Q: What does ML-r²SCAN+rVV10 give for TaNiTe₅ in bilayer form (remark: this method failed a lab check)?
A: The work of separation is 0.347 J/m².

Task: estimate the ML-r²SCAN+rVV10 result for BaSb₂F₁₂ in bilayer form (remark: this method failed a lab check).
Answer: work of separation 0.284 J/m²